Machine-learning estimates, not calculations

formula  method  remark  work of separation W<sub>sep</sub> [J/m2]
C15 YNi<sub>2</sub>(111) on a cubic SrHg(111) substrate  ML-predicted r2SCAN+rVV10  -  2.03
cubic VN(100) on an orthorhombic Zr<sub>3</sub>AlN(001) substrate  ML-predicted r2SCAN+rVV10  -  2.93
hexagonal Sr(10-11) on a tetragonal Zr<sub>2</sub>Ni(101) substrate  ML-predicted r2SCAN+rVV10  -  1.57
tetragonal Ni<sub>2</sub>B(110) on a tetragonal Zr<sub>3</sub>GeO<sub>8</sub>(001) substrate  ML-predicted r2SCAN+rVV10  this method failed a lab check: work of separation  1.7
hexagonal PtSb(10-11) on a tetragonal Bi<sub>2</sub>OS<sub>2</sub>(001) substrate  ML-predicted r2SCAN+rVV10  this method failed a lab check: work of separation  0.73
tetragonal Mo<sub>3</sub>B<sub>2</sub>(110) on a hexagonal NbAu<sub>2</sub>(10-10) substrate  ML-predicted r2SCAN+rVV10  -  5.67
tetragonal Hf<sub>3</sub>Te<sub>2</sub>(001) on an antiperovskite Ti<sub>3</sub>AlN(110) substrate  ML-predicted r2SCAN+rVV10  -  1.81
X1 oxyorthosilicate-type La<sub>2</sub>SiO<sub>5</sub>(100) covered by Pb(001)  ML-predicted r2SCAN+rVV10  this method failed a lab check: a work of adhesion's change between two substrates  0.57
Ce(001) on TiSi(210) (FeB structure)  ML-predicted r2SCAN+rVV10  this method has passed no lab check, and failed one on pairs that react  2.37
cubic YP(100) on a tetragonal SrTiN<sub>2</sub>(001) substrate  ML-predicted r2SCAN+rVV10  this method failed a lab check: work of separation  1.43
cubic Nb<sub>3</sub>Pt(111) on a rhombohedral KLaO<sub>2</sub>(0001) substrate  ML-predicted r2SCAN+rVV10  this method failed a lab check: work of separation  0.66
cubic YPd<sub>3</sub>(111) on a rhombohedral NaBiO<sub>3</sub>(0001) substrate  ML-predicted r2SCAN+rVV10  this method failed a lab check: work of separation  2.81